Properties predicted by machine learning for possibly hypothetical materials (not simulated directly)

When the (311) facet of Zn4Pt5Al10 [P4/m] is calculated with ML-DFT-r2SCAN, the work function Φ is 4.42 eV.
We ran ML-r²SCAN+rVV10 on amorphous Ga13Ge87 (remark: a learned potential made the glass) and found that its ρ is 5.39 g/cm^3.